A fitted model's guesses for known or invented materials (not calculations)

| Formula | Space group | System | Method | Ionization potential (IP) [eV] |
|---|---|---|---|---|
| (010)-oriented MgBeS2 surface | Pna2_1 | from the bulk band edges | ML-DFT (r2SCAN) | 6.6 |